crystal, space group, theory, estimated energy gap [eV]
SrInGaO₄, No. 160, ML-HSEsol, 3.5
C₉H₂₄Cl₂N₂O, No. 2, ML-GW (G0W0 from r2SCAN), 8.9
NaCuSe, P63/mmc, ML-DD-r2SCANH with spin-orbit coupling, 1.3
LaZr4Sc5O17, Amm2, ML-HSE06, 5.2
BaFeTeS₆, No. 149, ML-HSE06, 0.6
Ca₂Ag₂AsP, No. 187, ML-HSE06, 0.5
Sr₂MnO₅, No. 107, ML-HSE06, 1.2
KAgSeF₆, No. 149, ML-HSE06, 4.9
NiRuF₁₀, No. 51, ML-HSE06, 1.9
Be₂Pb₂GeP₃, No. 5, ML-HSE06, 0.0
Be₁₄Ni₃Te₆Pd₁₆Ru₆, No. 156, ML-HSE06, 0.0
YPaHf₆O₁₆, No. 1, ML-HSE06, 4.9
Fe2MoS6, P3m1, ML-HSE06, 0.4
Ba₂La₂Ti₃Ag₂B₆O₂₁, No. 15, ML-HSE06, 3.6
Y3RhZn, Fmmm, ML-HSE06, 0.0
MnAs₂O₆, No. 162, ML-HSE06, 3.9